Rough figures, taken from calculations and perturbed at random.

The table lists the approximate hybrid DFT (HSE06) association energy for Be<sub>B</sub><sup>-</sup> + Mg<sub>B</sub><sup>+</sup> -> (Be<sub>B</sub>-Mg<sub>B</sub>)<sup>0</sup> (isolated defects minus complex) for Mg replacing B neighboring Be replacing B in BN (No. 216) as about 1.1 eV.
Approximate hybrid DFT (HSE06) | an In substitutional neighboring an Au substitutional in Si-I | association energy for neutral pair from neutral constituents (isolated defects minus complex) | 1.57 eV
Modelling vanadium replacing Si neighboring Ga replacing Si in 4H-SiC with approximate hybrid DFT (HSE06), one finds that the association energy for Ga<sub>Si</sub><sup>-</sup> + vanadium<sub>Si</sub><sup>0</sup> -> (Ga<sub>Si</sub>-vanadium<sub>Si</sub>)<sup>-</sup> (isolated defects minus complex) is about -0.25 eV.
With the approximate hybrid DFT (HSE06) functional, the interfacial segregation energy relative to bulk Al<sub>0.25</sub>Ga<sub>0.75</sub>N for Ge replacing Al or Ga at the interface of Al<sub>0.25</sub>Ga<sub>0.75</sub>N grown on GaN(0001) (2.85×10¹⁴ cm⁻²) works out to about -0.09 eV.
The valence band offset (BaMgF<sub>4</sub> relative to SiGe) obtained with approximate r²SCAN+rVV10 with HSE06 band edges for orthorhombic barium magnesium fluoride (010)/cubic SiGe (110) is -8.5 eV.
Entry for interstitial H in BN (F-43m): approximate DFT (r2SCAN) transition level ε(0/+) measured from the VBM = about 3.08 eV.
For the transition level ε(0/+) measured from the VBM of the Cu interstitial neighboring N replacing O in α-Al<sub>2</sub>O<sub>3</sub> (No. 167), approximate DFT (r2SCAN) yields 3.6 eV.
Based on approximate DFT (r2SCAN), the transition level ε(2-/-) measured from the VBM for N replacing O neighboring Ca replacing La in rhombohedral LaAlO<sub>3</sub> (No. 167) is estimated at 1.45 eV.
Entry for tetragonal AlInP<sub>2</sub> (001) [zincblende (100)]/tetragonal thorium oxyselenide (001): approximate r²SCAN+rVV10 with HSE06 band edges valence band offset (AlInP<sub>2</sub> relative to ThOSe) = 0.39 eV.
With approximate hybrid DFT (HSE06), the highest transition-state energy among solute hops for the Ti–vacancy pair moving on the Ga sublattice in β-Ga<sub>2</sub>O<sub>3</sub> (No. 12, 2- charge state) is 2.52 eV.
Approximate r²SCAN+rVV10 with HSE06 band edges predicts the conduction band offset (BaF<sub>2</sub> relative to MgS) for cubic barium fluoride (111)/cubic magnesium sulfide (100) to be 1.08 eV.
Approximate hybrid DFT (HSE06) puts the migration barrier for 3D diffusion for Pt migration by the interstitial mechanism in In2O3 (Ia-3, bixbyite, charge +2) (remark: r2SCAN's barrier changed by +0.32 eV from the smaller supercell to the larger, so it may not be converged in the cell's size) at 1.4 eV.
Estimated conduction band offset (CdI<sub>2</sub> relative to PbI<sub>2</sub>) for a cadmium iodide/lead iodide van der Waals heterostructure (approximate r²SCAN+rVV10 with HSE06 band edges): 0.59 eV.
